Estimates for ideal, clean interfaces

Formula & Theory & Interface separation energy [J/m^2] \\
\hline
hexagonal Pt$_{2}$B (0001) on top of monoclinic MoO$_{2}$ (100) & ML-r2SCAN+rVV10 & 1.53 \\